# Values estimated by a neural network for possibly hypothetical materials

ML-r2SCAN run on Sn3NiCoZr8Ge3 (space group Pm) finished: longitudinal sound speed = 5.25 km/s
ML-r²SCAN+rVV10 run on K6TaAs3O (space group P213) finished: longitudinal sound speed = 3.41 km/s
ML-r2SCAN run on Y2MgIrO6 (space group R3) finished: longitudinal sound speed = 5.93 km/s
ML-r2SCAN run on ZnV11 (space group Immm) finished: longitudinal sound speed = 5.65 km/s
ML-r2SCAN run on Sc2Ba3O5S (space group P4/mmm) finished: longitudinal sound speed = 5.38 km/s
ML-r2SCAN run on Y4C3 (space group I-43d) finished: longitudinal sound speed = 5.18 km/s
ML-r²SCAN+rVV10 run on PrNdBi4 (space group P1) finished: longitudinal sound speed = 2.97 km/s
ML-r²SCAN+rVV10 run on C11H8IN3O2 (space group P-1) finished: longitudinal sound speed = 3.12 km/s
ML-r2SCAN run on SnCd8Hf3 (space group R3m) finished: longitudinal sound speed = 3.58 km/s
ML-r²SCAN+U run on CaTiV(NbO4)3 (space group Cc) finished: longitudinal sound speed = 7.28 km/s
ML-r2SCAN run on BaAsZn2 (space group Cmcm) finished: longitudinal sound speed = 3.77 km/s
ML-r2SCAN run on Ga2ZnRh4Mg (space group P4/mmm) finished: longitudinal sound speed = 5.69 km/s
ML-r2SCAN run on Pd5Ga3In3Sr5 (space group P-3m1) finished: longitudinal sound speed = 3.39 km/s
ML-r2SCAN run on MgEuGe2 (space group P4/mmm) finished: longitudinal sound speed = 4.17 km/s
ML-r2SCAN run on Zn6Au2V (space group C2/m) finished: longitudinal sound speed = 3.92 km/s
ML-r2SCAN run on LaFe3Ge12Pt (space group Immm) finished: longitudinal sound speed = 5.06 km/s
ML-r2SCAN run on Ga6Pt4Ca (space group P-6m2) finished: longitudinal sound speed = 4.03 km/s
ML-r²SCAN+rVV10 run on Ca4P2O (space group I4/mmm) finished: longitudinal sound speed = 7.05 km/s
ML-r2SCAN run on TiIn6Ni5Au2 (space group Fmm2) finished: longitudinal sound speed = 4.22 km/s
ML-r2SCAN run on MgAl2Se4 (space group I-4) finished: longitudinal sound speed = 4.28 km/s
ML-r2SCAN run on AlCoSr (space group P4/nmm) finished: longitudinal sound speed = 3.61 km/s
ML-r2SCAN run on RhNi2CuTi3 (space group Pbcn) finished: longitudinal sound speed = 5.82 km/s
ML-r²SCAN+rVV10 run on Ba2Sr2BiSbO (space group I4mm) finished: longitudinal sound speed = 3.65 km/s
ML-r2SCAN run on Zn4Pd2Ca (space group P4_2/mnm) finished: longitudinal sound speed = 4.20 km/s